{"compound": "RbNaScF5", "space_group": "C2/c", "method": "ML-r2SCAN+rVV10, averaged at 300 K", "mean hole mass [mₑ]": 16.5}
{"compound": "monoclinic CsTlSiS3", "space_group": "C2/m", "method": "ML-r2SCAN+rVV10, averaged at 300 K", "mean hole mass [mₑ]": 1.57}
{"compound": "ErWO4Br", "space_group": "C2/m", "method": "ML-r²SCAN", "hole mass [m_e]": 1.09}
{"compound": "triclinic Nd8MnCr7O24", "space_group": "P-1", "method": "ML-r2SCAN+U", "hole mass [m_e]": 4.9}